Surrogate-model predictions for real and hypothetical materials.

[ML-r2SCAN+U+rVV10] Cl4K2Se2V in P1: hole mass = 2.9 m_e